Estimates, from a fitted model

Columns: ML-estimated Debye temperature [K]; ML-estimated incompressibility [gigapascals]
Tb4Pd2O is 197 94
MgSiZr is 499 96
SmIr3 is 185 197
Nd2Ir3Cu9P7 is 316 138
LaRhSi₂ is 345 120
Rb₃BaZn₃SbO₈ is 307 69
LaRuAu is 170 107
CaCo1.41Fe0.59As2 is 261 64
ZrGeNi is 444 160
Er₃AgPb₂Br₁₄ is 129 20.6
Mo₃NiP₃ is 493 217
BiVS₄ is 213 37.7
VGa₄ is 336 85
Zn₂.₉₄Ag₀.₀₆BiSe₄ is 203 43.3
Pm3̄n Ta₃Pd is 269 233
I4̄2m LiBe₂GaSe₄ is 334 62
WAg₃ is 248 145
CaMg₉Ni is 364 39.3
V₃Zr₂ is 228 119
O₀.₃Ni₀.₇ is 392 180
P6₃/mmc Sn₀.₉₉Sb₀.₀₁Au is 160 76
SmFe₃Ge₂ is 368 120
InNiS is 299 82
BaCuO₂ is 326 85